Neural-network predictions for known or invented materials (not first-principles results)

Crystal & Method & Remark & Work of separation W_sep [J/m2] \\
\hline
CuAu(101) on Li-ended LiAlO2(101) (γ-LiAlO2 structure) & ML-r2SCAN+rVV10 & this method failed a lab check & 0.64 \\
Pd-terminated PdCoO2 (0001) with a Pd (001) overlayer & ML-r2SCAN+rVV10 & this method failed a lab check & 4.13 \\